Surrogate-model predictions for real and hypothetical materials (not simulated directly).

non-crystalline Te-Ge-Sb (22 at.% Ge and 7 at.% Sb, balance Te)
functional: an ML model of a learned potential
specific mass: 5.50 g/cc

AlAsO4 [#23], at 300 K
functional: ML-r²SCAN+rVV10
lattice thermal conductivity without isotope scattering: 6.3 W/m·K

Tc2VTiTa [#157]
functional: ML-r²SCAN
predicted band gap Eg: 0.00 eV

Pt5Ca [#191], Ca vacancy hopping, path: the easiest
functional: ML-r²SCAN on a learned potential's paths
Em: 2.19 eV

non-crystalline zirconium hafnium lithium oxide (Hf/(Zr+Hf+Li) = 0.17, Li/(Zr+Hf+Li) = 0.12)
functional: ML-r²SCAN
remark: a learned potential made the glass
low-frequency dielectric constant: 22.3

CdPaRb2Br4Cl4 [#5]
functional: ML-r²SCAN+rVV10
enthalpy of formation: -1.88 eV per atom

sodium chloride (100) [Fm-3m]/potassium hexachloropalladate(IV) (100) [Fm-3m]
functional: ML-r²SCAN+rVV10 with HSE06 band edges
barrier height for holes going from the film to the substrate: -0.58 eV

non-crystalline Sn-Si-Ge-O (cation ratio Sn:Si:Ge = 56:38:6)
functional: ML-r²SCAN+rVV10
remark: a learned potential made the glass
elastic modulus (E): 85 GPa

TiPt8 on β-Ga2O3 (100)
functional: ML-r²SCAN with HSE06 band edges
remark: this method failed a lab check
Ec − EF at the interface: 0.70 eV

CaSnO3/Sr0.5Ca0.5Zr0.5Ti0.5O3 on KTaO3(001)
functional: an ML model of a dielectric-dependent hybrid + spin-orbit coupling
remark: this method failed a lab check
barrier height for electrons going from the first layer to the second layer: 0.38 eV

Mn7Ni2Ge2 [P-4m2]
functional: ML-r²SCAN
enthalpy of formation: -0.17 eV per atom

(100) GaRu4Zr5 surface [#123]
functional: ML-r²SCAN
work function: 3.58 eV

ZnMgSeS [#160], V_Mg (q = 0), Mg-rich
functional: ML-r²SCAN
formation enthalpy: 5.61 eV

Li(110) on BaF2(110) (fluorite structure)
functional: ML-r²SCAN+rVV10 with HSE06 band edges
Ec − EF at the interface: 1.56 eV

C15H8OCl4 [#1], carbon–hydrogen anti-site defect pair, charge: 0
functional: ML-r²SCAN
ΔE for site exchange of a nearby atom pair: 0.81 eV

(31-1) WBa2F8 surface [#12], from the bulk band edges
functional: ML-HSE06
ionization potential (IP): 5.58 eV